Estimated by a model fitted to DFT

We ran ML-predicted r2SCAN on Ta migration by the interstitial mechanism in SiC [F-43m] (3C, charge +2) and found that its activation energy for migration is 1.88 eV.